Neural-network predictions for materials that may not exist.

C₂₁H₁₆O₂S (#1) by ML-r2SCAN+rVV10 → predicted band gap Eg 2.63 eV
SrRu₂Te₅ (#31), S-for-Te substitution by ML-HSE06 hybrid DFT (remark: further charges may be stable) → donor level (+1/0) above Ev 0.08 eV